Estimates for ideal, clean interfaces

crystal	functional	remark	work of separation [J/m^2]
hexagonal YB$_2$(10$\bar{1}$1)/cubic LuIr$_2$(111)	estimated r2SCAN+rVV10	-	3.86
cubic Co(110)/hexagonal NiAs(10$\bar{1}$0)	estimated r2SCAN+rVV10	-	3.08
Cmcm CaPtO3(110) on F-43m BN(110)	estimated r2SCAN+rVV10	-	2.23
Ce(001)/Al-ended 211 MAX-structured Ti$_2$AlN(0001) stack	estimated r2SCAN+rVV10	this method has passed no lab check, and failed one on pairs that react	2.43